Learned estimates of DFT results for known or invented materials:

ML-DFT (r2SCAN) run on amorphous SiScLaON (23.4 at.% Si, 8 at.% Sc, 6.9 at.% La, 46.9 at.% O and 14.8 at.% N) (remark: a learned potential made the glass) finished: ΔE_f = -2.75 eV/atom
ML-r2SCAN+D3 run on amorphous S-As-Si-Se (21 at.% As, 19 at.% Si and 19 at.% Se, balance S) (remark: a learned potential made the glass) finished: ΔE_f = -0.33 eV/atom